{"formula": "BaTeO3", "sg": "Pnma", "xc": "ML-r2SCAN+rVV10 and r2SCAN", "IR intensity of the most intense mode [km/mol]": 682}
{"formula": "Ga2O15Pd3Sr3Y4", "sg": "P1", "xc": "ML-r2SCAN", "IR intensity of the most intense mode [km/mol]": 1885}
{"formula": "HgMnS3Sr", "sg": "Pnma", "xc": "ML-r2SCAN+rVV10 and HSE06", "IR intensity of the most intense mode [km/mol]": 387}
{"formula": "Ba3MgTa2O9", "sg": "P-3m1", "xc": "ML-r2SCAN", "IR intensity of the most intense mode [km/mol]": 4357}
{"formula": "Tb4H4BrF7", "sg": "P21/m", "xc": "ML-r2SCAN", "IR intensity of the most intense mode [km/mol]": 2547}
{"formula": "In2S6Zn3", "sg": "R3", "xc": "ML-r2SCAN", "IR intensity of the most intense mode [km/mol]": 701}
{"formula": "MnO6PdTi", "sg": "C2/c", "xc": "ML-r2SCAN+U and HSE06", "IR intensity of the most intense mode [km/mol]": 2240}
{"formula": "CeO2", "sg": "Fm-3m", "xc": "ML-r2SCAN", "IR intensity of the most intense mode [km/mol]": 3965}